ML estimates for materials that may not exist.

- IrO2(100)/NbO(110) interface, lattice match 3: ML-r2SCAN+rVV10 (remark: this method failed a lab check) work of interfacial separation 4.0 J m-2
- Nb2GaC(0001)/KNdSe2(10-14) [R-3m] interface: ML-r2SCAN+rVV10 (remark: this method failed a lab check) work of interfacial separation 1.6 J m-2
- Pnma Sb2S3(100) on R-3m CuGaO2(01-12): ML-r2SCAN+rVV10 (remark: this method failed a lab check) work of interfacial separation 0.5 J m-2
- FeCo(110)/CuGaSe2(101) interface: ML-r2SCAN+rVV10 (remark: this method failed a lab check) work of interfacial separation 1.8 J m-2